Calculated results with some random noise added

[approximate hybrid DFT (HSE06)] CaF2 [Fm-3m], V_{F}-Na_{Ca} pair: binding energy (positive = bound) for EF at the CBM = -0.77 eV
[approximate hybrid DFT (HSE06)] Si2N2O [Cmc21], F on O's site next to N on O's site (remark: F_O–N_O(-2) has rearranged away from the named sites): (−2/0) CTL above the VBM = 4.14 eV
[approximate hybrid DFT (HSE06)] rhombohedral AlLaO3, V_{O}-N_{O} pair (remark: N_O–v_O(+5) may not be converged): (+3/+5) CTL above the VBM = 1.01 eV
[approximate hybrid DFT (HSE06)] α-quartz SiO2, V_{O}-Ge_{Si} pair: (−1/0) CTL above the VBM = 7.61 eV
[approximate hybrid DFT (HSE06)] diamond (C), C_{i}-Ge_{C} pair: (−1/0) CTL below the CBM = 2.3 eV
[approximate hybrid DFT (HSE06)] CuAu-I ordered InGaAs2 [P-4m2], Sn on In's site next to a vacancy of As, an ordered alloy: (0/+2) CTL above the VBM = 0.25 eV
[approximate hybrid DFT (HSE06)] ZrHfO4 [Pc], Sc_{Hf}-F_{O} pair, atomically ordered alloy: binding energy (positive = bound) for F_{O}^+1 + Sc_{Hf}^-1 → (F_{O}–Sc_{Hf})^0 = 0.43 eV
[approximate hybrid DFT (HSE06)] wurtzite GaN, F_{i}-S_{N} pair (remark: F_i can rearrange into a lower defect): binding energy (positive = bound) for S_{N}^+1 + F_{i}^-1 → (S_{N}–F_{i})^0 = 0.59 eV
[approximate DFT (r2SCAN)] ZnSe [F-43m], Cr_{i} migration, zinc-blende, singly positive, unpaired electrons: 5: migration barrier in all three dimensions = 0.05 eV
[approximate hybrid DFT (HSE06)] zinc-blende GaP [F-43m], Si on Ga's site next to a vacancy of Ga (remark: Si_Ga–v_Ga can rearrange into a lower defect; v_Ga can rearrange into a lower defect): binding energy (positive = bound) for neutral pair from neutral constituents = 2.41 eV
[approximate hybrid DFT (HSE06)] m-ZrO2, C_{O}-Al_{Zr} pair: (−3/+1) CTL above the VBM = 3.53 eV
[approximate hybrid DFT (HSE06)] β-Si3N4 [P63/m], C on Si's site next to C on Si's site: (0/+1) CTL above the VBM = 1.65 eV
[approximate hybrid DFT (HSE06)] beta-Ga2O3 [C2/m], Sn on Ga's site next to a vacancy of O (remark: at or just beyond a band edge in HSE06): (−1/+1) CTL above the VBM = 4.17 eV
[approximate hybrid DFT (HSE06)] 2H-WSe2 [P63/mmc], V_{W} defect: (−2/−1) CTL above the VBM = 1.39 eV
[approximate hybrid DFT (HSE06)] diamond cubic Si, In_{Si}-Au_{Si} pair: binding energy (positive = bound) for neutral pair from neutral constituents = 1.77 eV
[approximate hybrid DFT (HSE06)] MgO [Fm-3m], Na_{Mg}-Li_{Mg} pair: binding energy (positive = bound) for Li_{Mg}^0 + Na_{Mg}^0 → (Li_{Mg}–Na_{Mg})^0 = 0.18 eV
[approximate hybrid DFT (HSE06)] rutile SnO2 [P42/mnm], Nb on Sn's site next to a vacancy of Sn (remark: Nb_Sn–v_Sn can rearrange into a lower defect): (−3/−2) CTL above the VBM = 2.77 eV
[approximate hybrid DFT (HSE06)] h-BN [P63/mmc], Be on B's site next to a vacancy of B (remark: Be_B–v_B(-4) may not be converged; Be_B–v_B can rearrange into a lower defect; v_B(-3) may not be converged; v_B can rearrange into a lower defect): binding energy (positive = bound) for Be_{B}^-1 + V_{B}^-3 → (Be_{B}–V_{B})^-4 = -1.06 eV
[approximate DFT (r2SCAN)] InP [F-43m], Sc migration by the vacancy mechanism, zinc-blende, on In's site, paired with a vacancy of In, charge -3: migration barrier in all three dimensions = 1.58 eV
[approximate hybrid DFT (HSE06)] bixbyite In2O3 [Ia-3], F on O's site next to a vacancy of O: (+1/+2) CTL below the CBM = 0.87 eV
[approximate hybrid DFT (HSE06)] zinc blende SiGe, V_{Ge}-As_{Si} pair, atomically ordered alloy (remark: As_Si–v_Ge(-2) can rearrange into a lower defect; As_Si–v_Ge(-3) can rearrange into a lower defect; at or just beyond a band edge in HSE06): (−3/−2) CTL above the VBM = 1.34 eV
[approximate hybrid DFT (HSE06)] cubic CdTe, Na_{Cd}-Ag_{Cd} pair: binding energy (positive = bound) for Ag_{Cd}^-1 + Na_{Cd}^-1 → (Ag_{Cd}–Na_{Cd})^-2 = -0.52 eV
[approximate hybrid DFT (HSE06)] 4H-SiC, Cl_{C}-As_{Si} pair: binding energy (positive = bound) for neutral pair from neutral constituents = 1.48 eV
[approximate hybrid DFT (HSE06)] wurtzite ZnO [P63mc], Si_{Zn}-Cu_{Zn} pair: (+1/+2) CTL above the VBM = 1.94 eV
[approximate hybrid DFT (HSE06)] θ-Al2O3 [C2/m], Si_{Al}-Si_{Al} pair: (0/+2) CTL above the VBM = 5.17 eV
[approximate hybrid DFT (HSE06)] HfO2 [Pca21], Ta_{i} migration, polar orthorhombic, doubly positive, unpaired electrons: 1 (remark: r2SCAN's barrier changed by +0.33 eV from the smaller supercell to the larger, so it may not be converged in the cell's size): energy barrier for migration along [0 0 1] = 2.65 eV
[approximate hybrid DFT (HSE06)] anatase (TiO2), F_{O}-Al_{Ti} pair: (0/+1) CTL above the VBM = 0.33 eV
[approximate hybrid DFT (HSE06)] bromellite (BeO), Li_{Be}-Li_{Be} pair: (−2/−1) CTL above the VBM = 2.08 eV
[approximate DFT (r2SCAN)] Al [Fm-3m], diffusion of the Ag_{Al}-V_{Al} complex, fcc: migration barrier in all three dimensions = 0.39 eV
[approximate hybrid DFT (HSE06)] ZrSiO4 [I41/amd], H_{i}-Al_{Si} pair: binding energy (positive = bound) for Al_{Si}^0 + H_{i}^+1 → (Al_{Si}–H_{i})^+1 = 0.39 eV
[approximate DFT (r2SCAN)] Ge [Fd-3m], Cu migration by the interstitial mechanism, diamond-cubic, charge +1 (remark: The lowest form's or the saddle's largest moves, in the smaller cell and then in HSE06, add up to over 0.8 Å, so HSE06's value is less sure): migration barrier in all three dimensions = 0.29 eV
[approximate hybrid DFT (HSE06)] tetragonal TiSrO3 [I4/mcm], H_{i}-V_{Ti} pair (remark: sensitive to the host's soft mode; the perfect host can distort, which the reference lacks; the host may rearrange around v_Ti–H_i(0); the host may rearrange around v_Ti(0); v_Ti can rearrange into a lower defect): binding energy (positive = bound) for neutral pair from neutral constituents = 3.38 eV